Estimates, from a fitted model

compound | ML-estimated electronic dielectric constant
Fe$_{1.7}$V$_{0.3}$O$_4$Y (#166) 4.77
K$_4$SnCl$_8$ 2.51
Ta$_2$CrO$_5$ 8.8
Sr$_3$V$_{1.92}$Mo$_{0.08}$O$_{8.05}$ 3.49
NaCd$_4$GaP$_4$ 10.5
VI 5.8
Eu$_{1.83}$Mg$_{0.7}$Nb$_{1.3}$O$_{6.39}$ (#227) 4.64
Cu0.26Ag0.74I 4.39
Cs$_3$SiNi$_3$F$_{13}$ 2.05
Pb$_{1.83}$Mg$_{0.16}$Nb$_{1.84}$O$_{6.39}$ 5.7
RbPO2 2.46
AsBi$_2$Fe$_5$O$_{14}$Rb$_2$ 4.44
TeCl 7.2
Nd$_4$Si$_3$S$_{12}$ 6.0
Y$_{14}$W$_5$O$_{36}$ 4.23
K$_2$TlF$_3$ 2.53
GeC 7.3
Bi$_{0.28}$Y$_{0.72}$VO$_4$ 4.48
AlTlS2 6.0
Fe$_{0.06}$Cr$_{1.94}$O$_3$ 5.8
Sb2Te2.85Se0.15 45.1
PdMn$_2$P$_{12}$ (#15) 17.0
RbAgSeCl6 3.63
Tb2Te3 (R-3m) 10.7
Ag0.02Au0.98F3 3.47
SrLi$_2$GeO$_4$ 3.07
BaKSb 7.6
AgPtSe2 14.7
Ga$_{0.23}$In$_{0.77}$P 9.3
Ga0.91Al0.09P 8.9
La$_{0.4}$Nd$_{1.6}$O$_3$ (#164) 4.33
Ba$_3$F$_{34}$Zr$_7$ 2.18